We take the ML-estimated volume resistivity of B6C7Ge6Ho3V10 to be 115 μΩ-cm.